Estimates, from a fitted model

ML-estimated band gap [eV]:
Gd0.25Lu0.75CrO3 = 3.05
CsEuSnS4 = 1.71
Sr3Bi0.95B0.05As3O12 = 3.67
KLa(MoO4)2 = 4.01
La1.38Y0.62Zr2O7 = 4.98
Tl2Se0.7O0.3 = 0.58
ZnO2NCl3 = 3.78
BiO6SbSr2 = 2.81
Li2PdSe2 = 1.14
LiSi1.94Ge0.06N3 = 6.11
MgCdC4(ON)4 = 5.03
In0.92Al0.08PS4 = 3.28
monoclinic PrNbO4 (C2/c, No. 15) = 4.53
V4Co9Pb3O25 = 1.80
Rb0.3Na0.7GaO2 = 4.52
Cd4P3 = 0.65
Si0.7Sn0.3 = 0.77
tetragonal AgInTe0.55Se1.45 (I-42d, No. 122) = 1.11
Hf0.99Zr0.01O2 = 5.70
Na2LiTiF7 = 5.57
Na2MgS2O8 = 7.60
Li1.6Rb0.4ZnSnSe4 = 1.82
LiFe0.5In0.5O2 = 2.38
Ba3V2(TeS4)4 = 1.57
Al1.76Ga0.24O3 (R-3c) = 8.24
Ce4N2O3 = 1.31
Cs2Hg0.95Zn0.05Ge2S6 = 2.81
In0.99Ga0.01P = 1.39
K2.76Na0.24SiTe3 = 2.38
AgBi0.6As0.4S2 = 1.37
Cs2In2Se5 = 2.19
F2O3Sb2Sn = 3.15